Estimates, from a fitted model

Properties of Zr$_{1.2}$Fe$_{0.8}$P
ML-estimated transverse acoustic velocity: 4.12 km/s